ML-r2SCAN+rVV10 predicts that the calcium magnesium nitride (10-11)/silicon(111) interface (remark: this method failed a lab check) has an ideal work of separation (W_sep) of 1.60 J/m2.
ML-r2SCAN+rVV10 predicts that the zirconium disilicide (010)/CaMg2As2(10-11) interface (remark: this method failed a lab check) has an ideal work of separation (W_sep) of 1.20 J/m2.
ML-r2SCAN+rVV10 predicts that the ZrIr3(111)/trigonal silica(10-10) interface (remark: this method failed a lab check) has an ideal work of separation (W_sep) of 3.14 J/m2.
ML-r2SCAN+rVV10 gives the PtIn2(111)/CaAgAs(10-10) interface (remark: this method failed a lab check) an ideal work of separation (W_sep) of 1.52 J/m2.
ML-r2SCAN+rVV10 predicts that Fm-3m LaBi(100) on Fm-3m CsH(100) (remark: this method failed a lab check) has an ideal work of separation (W_sep) of 0.51 J/m2.
ML-r2SCAN+rVV10 gives the molybdenum monocarbide (10-10)/calcium fluoride (110) interface, lattice match 2 (remark: this method failed a lab check) an ideal work of separation (W_sep) of 0.42 J/m2.
ML-r2SCAN+rVV10 predicts that P-6m2 WC(10-10) on Pnma GdAlO3(001) (remark: this method failed a lab check) has an ideal work of separation (W_sep) of 1.62 J/m2.
ML-r2SCAN+rVV10 gives Fm-3m Al(110) on Fm-3m Th(100) (remark: this method failed a lab check) an ideal work of separation (W_sep) of 2.44 J/m2.
ML-r2SCAN+rVV10 gives the magnesium dititanate (001)/zirconium nitride (100) interface (remark: this method failed a lab check) an ideal work of separation (W_sep) of 1.77 J/m2.
ML-r2SCAN+rVV10 predicts that the ThGe(100)/silicon ditelluride (0001) interface (remark: this method failed a lab check) has an ideal work of separation (W_sep) of 1.06 J/m2.
ML-r2SCAN+rVV10 predicts that the δ-NbN(100)/Ba5Sb4(100) interface (remark: this method failed a lab check) has an ideal work of separation (W_sep) of 1.00 J/m2.
ML-r2SCAN+rVV10 gives the boron arsenide (110)/Ag2BaSnSe4(001) interface (remark: this method failed a lab check) an ideal work of separation (W_sep) of 0.69 J/m2.
ML-r2SCAN+rVV10 gives the distrontium germanide (100)/cobalt monogermanide (110) interface, lattice match 3 (remark: this method failed a lab check) an ideal work of separation (W_sep) of 1.95 J/m2.
ML-r2SCAN+rVV10 gives the scandium vanadate (100)/cubic carbon(110) interface, lattice match 2 (remark: this method failed a lab check) an ideal work of separation (W_sep) of 1.22 J/m2.
ML-r2SCAN+rVV10 gives the titanium diboride (0001)/praseodymium bromide (10-10) interface (remark: this method failed a lab check) an ideal work of separation (W_sep) of 0.98 J/m2.
ML-r2SCAN+rVV10 gives I-42d CuBS2(103) on Fm-3m ScSe(100) (remark: this method failed a lab check) an ideal work of separation (W_sep) of 1.16 J/m2.
ML-r2SCAN+rVV10 gives the SrZn2As2(0001)/cubic cadmium selenide (110) interface (remark: this method failed a lab check) an ideal work of separation (W_sep) of 0.61 J/m2.
ML-r2SCAN+rVV10 gives the LaMg3(100)/yttrium nitride (100) interface (remark: this method failed a lab check) an ideal work of separation (W_sep) of 1.30 J/m2.
ML-r2SCAN+rVV10 predicts that the tantalum nitride (10-11) (P-62m)/titanium carbide (100) interface (remark: this method failed a lab check) has an ideal work of separation (W_sep) of 2.80 J/m2.
ML-r2SCAN+rVV10 predicts that the ruthenium dioxide (101)/gallium arsenide (110) interface (remark: this method failed a lab check) has an ideal work of separation (W_sep) of 1.10 J/m2.
ML-r2SCAN+rVV10 predicts that the beryllium oxide (10-10)/tungsten carbide (10-10) interface (remark: this method failed a lab check) has an ideal work of separation (W_sep) of 1.07 J/m2.
ML-r2SCAN+rVV10 gives the lead fluorobromide (001)/cubic cadmium sulfide (110) interface (remark: this method failed a lab check) an ideal work of separation (W_sep) of 0.29 J/m2.
ML-r2SCAN+rVV10 predicts that the vanadium pentoxide (001)/magnesium aluminate (110) interface (remark: this method failed a lab check) has an ideal work of separation (W_sep) of 0.65 J/m2.
ML-r2SCAN+rVV10 gives R-3m RbLuS2(0001) on Fd-3m Si(110) (remark: this method failed a lab check) an ideal work of separation (W_sep) of 0.37 J/m2.